# Learned estimates of DFT results for possibly hypothetical materials (not first-principles results)

## Ca$_{12}$In$_7$FeO$_{24}$ (Pccm, #49)
ML-r²SCAN results
isotopically pure average lattice thermal conductivity at room temperature (r2SCAN, BTE): 7.2 W/m·K

## MgCd4O5 (I-4), at 300 K
ML-r²SCAN results
k$_L$ (no isotope scattering): 8.3 W/m·K

## ZnAl$_3$SnN$_5$ (P2$_1$, #4), temperature: 300
ML-r²SCAN results
isotopically pure average lattice thermal conductivity at room temperature (r2SCAN, BTE): 54 W/m·K

## RbNb(AsO$_4$)$_2$ (C2/m, #12), at 300 K
ML-r²SCAN results
k$_L$ (no isotope scattering): 1.25 W/m·K

## Lu4V2Cd3Cu2O16 (C2/c), at 300 K
ML-r²SCAN results
k$_L$ (no isotope scattering): 1.81 W/m·K

## Ba$_2$Si$_3$O$_6$(TeO$_3$)$_2$ (P2$_1$3, #198), temperature: 300
ML-r²SCAN results
isotopically pure average lattice thermal conductivity at room temperature (r2SCAN, BTE): 1.40 W/m·K

## NaBaB$_5$O$_9$ (P2$_1$/c, #14), at 300 K
ML-r²SCAN results
k$_L$ (no isotope scattering): 1.70 W/m·K

## orthorhombic BLi2RbS3 (Pnma), 300 K
ML-r²SCAN results
k$_L$ (no isotope scattering): 0.69 W/m·K

## Y$_6$MoO$_{12}$ (P2/c, #13), at 300 K
ML-r²SCAN results
k$_L$ (no isotope scattering): 3.19 W/m·K

## TaO(NbO$_4$) (P4/n, #85), at 300 K
ML-r²SCAN results
k$_L$ (no isotope scattering): 6.5 W/m·K

## CsMoO2(NO3)3 (C2), at 300 K
ML-r²SCAN results
k$_L$ (no isotope scattering): 0.59 W/m·K

## K$_3$TaSe$_4$ (Pnma, #62), at 300 K
ML-r2SCAN+rVV10 results
k$_L$ (no isotope scattering): 0.35 W/m·K

## KVN$_2$ (Pbca, #61), at 300 K
ML-r²SCAN results
k$_L$ (no isotope scattering): 2.54 W/m·K

## InRbSnTeS$_2$ (C2/m, #12), at 300 K
ML-r2SCAN+rVV10 results
k$_L$ (no isotope scattering): 0.71 W/m·K

## Sc3O4F (Cc), at 300 K
ML-r²SCAN results
k$_L$ (no isotope scattering): 5.3 W/m·K

## Mn$_3$Al$_6$Te$_4$Se$_8$ (R$\bar{3}$m, #166), at 300 K
ML-r²SCAN results
k$_L$ (no isotope scattering): 3.5 W/m·K

## Sr$_2$MgGeTe (P6$_3$/mmc, #194), temperature: 300
ML-r²SCAN results
isotopically pure average lattice thermal conductivity at room temperature (r2SCAN, BTE): 2.72 W/m·K

## Li$_2$CaNiS$_3$ (R$\bar{3}$, #148)
ML-r²SCAN results
isotopically pure average lattice thermal conductivity at room temperature (r2SCAN, BTE): 4.4 W/m·K

## Sr2Ca2P2O (I4/mmm), at 300 K
ML-r2SCAN+rVV10 results
k$_L$ (no isotope scattering): 4.6 W/m·K

## SrZn$_2$P$_2$ (P31c, #159)
ML-r2SCAN+rVV10 results
isotopically pure average lattice thermal conductivity at room temperature (r2SCAN, BTE): 6.8 W/m·K

## Bi$_3$GaTe$_6$ (P2$_1$/c, #14), temperature: 300
ML-r2SCAN+rVV10 results
isotopically pure average lattice thermal conductivity at room temperature (r2SCAN, BTE): 0.49 W/m·K

## Mn$_2$YCu$_5$S$_6$ (C2/m, #12), at 300 K
ML-r²SCAN results
k$_L$ (no isotope scattering): 1.04 W/m·K

## AlGaTe$_3$ (P2$_1$, #4), at 300 K
ML-r2SCAN+rVV10 results
k$_L$ (no isotope scattering): 3.7 W/m·K

## YAuO$_3$ (P2$_1$/m, #11), at 300 K
ML-r²SCAN results
k$_L$ (no isotope scattering): 14.9 W/m·K